MnS(100) on tetragonal HfO2(100) | ML-r²SCAN+rVV10 with HSE06 band edges | valence band discontinuity ΔE_v (positive if higher in MnS) 2.9 eV
Sb2TeSe2(0001) on PtP2(110) | ML-r²SCAN+rVV10 with HSE06 band edges | valence band discontinuity ΔE_v (positive if higher in Sb2TeSe2) 0.1 eV
I-4 BPO4(100) on P3121 Se(10-10) | ML-r²SCAN+rVV10 with HSE06 band edges | valence band discontinuity ΔE_v (positive if higher in BPO4) -6.2 eV
CdF2(110) on B6As(10-11), fit 3 | ML-r²SCAN+rVV10 with HSE06 band edges | valence band discontinuity ΔE_v (positive if higher in CdF2) -3.3 eV
TiS2(0001) on SnSe(010) [Cmcm] | ML-r²SCAN+rVV10 with HSE06 band edges | valence band discontinuity ΔE_v (positive if higher in TiS2) -0.4 eV
PrOBr(001) on MgO(100), fit 2 | ML-r²SCAN+rVV10 with HSE06 band edges (remark: 4f levels left out) | valence band discontinuity ΔE_v (positive if higher in PrOBr) -1.7 eV
Sr2Si(100) on Lu2WO6(001) | ML-r²SCAN+rVV10 with HSE06 band edges | valence band discontinuity ΔE_v (positive if higher in Sr2Si) 4.1 eV
LiF(100) on Cu2O(110) | ML-r²SCAN+rVV10 with HSE06 band edges | valence band discontinuity ΔE_v (positive if higher in LiF) -5.2 eV